Machine-learning estimates for known or invented materials (not first-principles results).

formula  space group  functional  result
Y₂O₅Se  P2₁/c  ML-DFT (r2SCAN)  hole effective mass 5 m_e
Na₂KSbI₆  R3  ML-r²SCAN+rVV10  hole effective mass 6 m_e
VInCl₂F  P4/mmm  ML-r²SCAN+U  hole effective mass 12 m_e
CaBa₃Cs₄As₂P₂  C2/c  ML-r²SCAN+rVV10  hole effective mass 2.0 m_e
V₃Cu₅NaO₁₃  C2/c  ML-DFT (r2SCAN)  hole effective mass 11 m_e
CrMgCsCl₆  P312  ML-r²SCAN+U+rVV10  hole effective mass 12 m_e
VNa₄F₇  F-43m  ML-r²SCAN+U  hole effective mass 34 m_e
MoPO4·H2O  C2/c  ML-DFT (r2SCAN)  hole effective mass 5 m_e
C₇H₇ClNiN₂O₄  C2/c  ML-r²SCAN+rVV10  hole effective mass 8 m_e
GaCa₂NaF₈  Cmmm  ML-DFT (r2SCAN)  hole effective mass 11 m_e
MoSiP₃O₁₁  R-3c  ML-r²SCAN+U  hole effective mass 16 m_e
CuLiO₂  R-3m  ML-r²SCAN+U  hole effective mass 2.3 m_e
RaBi2I8  C2/m  ML-DFT (r2SCAN)  hole effective mass 1.6 m_e
Mn₂₁Na₁₆C₃O₃₂  Immm  ML-DFT (r2SCAN)  hole effective mass 8 m_e
Hg₄Ca₆Te₅Se₅  C2/c  ML-HSE06 with spin-orbit coupling where it matters, averaged at 300 K, over all directions  average hole effective mass (HSE06) 0.6 m_e
Zr₂La₂O₅S₂  I4/mmm  ML-r²SCAN+rVV10  hole effective mass 0.9 m_e